ML estimates for materials that may not exist.

[ML-DFT-r2SCAN] TiVWCo9 (R3m): largest atomic moment = 1.31 μB
[ML-r²SCAN+SOC] Rb2SrZn2S4 (C2/m): valence spin splitting coefficient α = 0.0000 eV Å
[ML-r²SCAN+U] In2CrTiF8 (P-1): largest atomic moment = 2.38 μB
[ML-DFT-r2SCAN] Zr4Rh3Zn (R-3m): Poisson ratio = 0.394